Estimates for ideal, clean interfaces

Within ML-predicted r2SCAN+rVV10, hexagonal Zr₅Ge₃ (0001) on FeB-type ZrGe (001) is found to have a work of separation of 2.95 J/m2.
cubic TiRu (110) on tetragonal V₈N (100) was studied in ML-predicted r2SCAN+rVV10, where its work of separation equals 6.01 J/m2.